| Formula | Symmetry | System | Functional | Estimated E_gap at the surface [eV] |
|---|---|---|---|---|
| BaSr₅Ca₆Sb₈ | P2₁/c | (100) surface plane | ML-r²SCAN+rVV10 | 1.17 |
| TaOF₃ | P2₁2₁2₁ | (010) surface plane | ML-r²SCAN+rVV10 | 4.69 |